At the ML-r2SCAN level, the (010) surface of RbWSbO6 (Ima2) shows a surface energy of 1.01 J/m².
At the ML-r2SCAN level, Pt3In on GaSb(001) shows an interface energy of -0.06 J/m².
At the ML-r2SCAN+U level, Mg7ZnCd7CoO16 (Pmmm) shows a bulk modulus of 159 GPa.
According to ML-r2SCAN, MgIn3AsSe4 (Cmc21) has an electronic permittivity of 6.70.
According to ML-r2SCAN with HSE06 band edges, a film of VNi3 on c-BN (001) (remark: this method failed a lab check) has an electron barrier of 3.43 eV.
At the ML-r2SCAN level, Ga3Si2 (P4/mbm, no. 127) shows a mean linear thermal expansion at 300 K of 16.5 ppm/K.
At the ML model of a dielectric-dependent hybrid+SOC level, the interface of KTa0.5Nb0.5O3 with Sr0.5Pb0.5Zr0.5Sn0.5O3 on a (001) K0.5Ag0.5NbO3 substrate (remark: this method failed a lab check) shows a hole barrier from the first layer into the second of -0.78 eV.
According to ML-r2SCAN, Y3GaSi3 (Imm2, no. 44) has a plasma frequency of 3.32 eV.